Surrogate-model predictions

estimated HSE06 run on monoclinic HfO2 in P21/c, complex of carbon in place of one oxygen atom and tungsten substituting for hafnium (remark: shallow levels aren't counted) finished: transition level above valence band (0/-1) = 3.77 eV
surrogate HSE06 run on HfZrO4 in Pc, nearest-neighbor pair of Ti at a Zr site and La on the Hf site, an ordered alloy (remark: shallow levels aren't counted) finished: 0/-1 ionization level above the VBM = 0.84 eV
surrogate HSE06 run on alpha-quartz SiO2 in P3221, Si vacancy next to interstitial K (remark: shallow levels aren't counted) finished: energy of the 0/-1 transition above the valence band top = 3.03 eV
ML-estimated HSE06 run on α-GaN, 1NN complex of Y at a site normally held by Ga with Li substituting for Ga (remark: shallow levels aren't counted) finished: E(+1/0) − E_VBM = 0.11 eV